Properties predicted by machine learning for materials that may not exist (not first-principles results).

hexagonal barium bromide [P-62m], (20-21) slab by ML-r²SCAN+rVV10 => surface energy per unit area 0.39 J m-2
SnLaS [P4/nmm], (110) surface by ML-r²SCAN+rVV10 => E<sub>vac</sub> − E<sub>F</sub> 3.18 eV
Ca2CuO2F2 [I4/mmm] by ML-PBEsol+U => high-frequency relative permittivity 4.65
monoclinic Na<sub>2</sub>MnSn<sub>2</sub>S<sub>6</sub> [C2/m] by ML-r²SCAN => formation energy per atom -0.91 eV per atom
Cd<sub>0.5625</sub>Hg<sub>0.4375</sub>Te/Mg<sub>0.125</sub>Cd<sub>0.875</sub>Te, pseudomorphic on CdTe(001) by ML-HSE06 + SOC (remark: this method failed a lab check) => conduction-band offset (Cd<sub>0.875</sub>Mg<sub>0.125</sub>Te minus Hg<sub>0.4375</sub>Cd<sub>0.5625</sub>Te) 0.65 eV
PtAg/amorphous SiO<sub>2</sub> by ML-r²SCAN (remark: a learned potential made the glass; this method failed a lab check) => Φ<sub>m</sub>,eff 4.08 eV
triclinic CaZn<sub>7</sub>In<sub>15</sub>Sn<sub>7</sub>P [P1] by ML-r²SCAN+rVV10 => B<sub>0</sub> 49.5 GPa
rhombohedral Na<sub>4</sub>LiAgAl<sub>2</sub>F<sub>12</sub> [R3] by ML-r²SCAN => CBM effective mass 0.65 m_0